ML-DFT-r2SCAN predicts that a-SiO2/a-HfO2 (oxide layer: 50% Al + 50% Sn) (remark: a learned potential made the glass; this method failed a lab check; the HfO2 is largely crystalline) has a threshold-voltage change (ΔVTH) of 0.047 V. ML-DFT-HSE06 gives CaBa2O2I2 (No. 139) a high-frequency dielectric constant ε∞ of 3.79.